# Neural-network predictions (not first-principles results)

TiAl3 on AlGaSb2(110) by ML-r2SCAN with HSE06 band edges (remark: this method failed a lab check) → Schottky barrier Φn 0.4 eV
Nb4N5 on ZnO(000-1) by ML-r2SCAN with HSE06 band edges (remark: this method failed a lab check) → Schottky barrier Φn 0.2 eV
O-terminated diamond (100)/NbPd3 interface by ML-r2SCAN with HSE06 band edges (remark: this method failed a lab check) → Schottky barrier Φn 3.1 eV
Si (111)/RhGa interface by ML-r2SCAN with HSE06 band edges (remark: this method failed a lab check) → Schottky barrier Φn 0.7 eV
Ni2B on InGaAs2(110) by ML-r2SCAN with HSE06 band edges (remark: this method failed a lab check) → Schottky barrier Φn -0.1 eV
Er5Si3 on GaAs(001) by ML-r2SCAN with HSE06 band edges (remark: this method failed a lab check; 4f levels left out) → Schottky barrier Φn 0.3 eV
Si (110)/Yb3Ge5 interface by ML-r2SCAN with HSE06 band edges (remark: this method failed a lab check) → Schottky barrier Φn 0.5 eV
Si (111)/RhBi2 interface by ML-r2SCAN with HSE06 band edges (remark: this method failed a lab check) → Schottky barrier Φn 0.6 eV